O migration by the vacancy mechanism in YSc3O6 [P21/m] (charge: -2, path: the easiest) was studied in ML-HSE06 on a learned potential's paths, where its migration barrier equals 0.73 eV.